Surrogate-model predictions

surrogate r2SCAN+rVV10 run on Pm-3n Nb3Au(110) deposited on Pm-3m VIr3(110) finished: work of separation = 6.06 J/m²
surrogate r2SCAN+rVV10 run on P-4m2 Ga2AsP(100) [zincblende (110)] deposited on P2_1/c LaTaO4(001) finished: work of separation = 0.87 J/m²
surrogate r2SCAN+rVV10 run on CuAu(101)/SiO2(111) (α-cristobalite structure) interface (remark: this method failed a lab check: a work of adhesion's change between two substrates) finished: work of separation = 0.51 J/m²
surrogate r2SCAN+rVV10 run on Fm-3m ZrC(100) deposited on I4/mmm VNi3(001) finished: work of separation = 4.54 J/m²
surrogate r2SCAN+rVV10 run on R-3m CaUO4(01-12) on Cmc21 BaMgF4(010) finished: work of separation = 0.42 J/m²
surrogate r2SCAN+rVV10 run on Ccce AuSn4(010) deposited on I4/mmm Ba2ZnN2(001) (remark: this method failed a lab check: work of separation) finished: work of separation = 0.87 J/m²
surrogate r2SCAN+rVV10 run on Pm-3m Ti3InN(100) deposited on P6_3/mcm Zr5Si3(10-10) finished: work of separation = 3.47 J/m²
surrogate r2SCAN+rVV10 run on Pnnm FeSe2(101) deposited on Fm-3m CaS(100) finished: work of separation = 0.6 J/m²
surrogate r2SCAN+rVV10 run on I4/mcm CoSn2(110) deposited on Fm-3m Mg2Ge(110) (remark: this method failed a lab check: work of separation) finished: work of separation = 1.45 J/m²
surrogate r2SCAN+rVV10 run on Fm-3m ThN(100) deposited on Fm-3m Pt(111) finished: work of separation = 4.13 J/m²
surrogate r2SCAN+rVV10 run on Fd-3m La2Hf2O7(110) deposited on P4_2/mnm MgF2(100) finished: work of separation = 0.67 J/m²
surrogate r2SCAN+rVV10 run on P6/mmm HfB2(10-11) deposited on Pnma HfSi(110) finished: work of separation = 2.94 J/m²
surrogate r2SCAN+rVV10 run on C2/m Ni3Sn4(100) deposited on Fm-3m Rh(110) finished: work of separation = 3.98 J/m²
surrogate r2SCAN+rVV10 run on I-42d CuGaSe2(101) deposited on Pm-3m CsCl(110) finished: work of separation = 0.32 J/m²
surrogate r2SCAN+rVV10 run on P6_3/mmc Tl(10-11) deposited on Im-3m W(110) finished: work of separation = 2.29 J/m²
surrogate r2SCAN+rVV10 run on Fm-3m NbN(100) deposited on I4/mmm Ba2ZrO4(001) (remark: this method failed a lab check: work of separation) finished: work of separation = 0.69 J/m²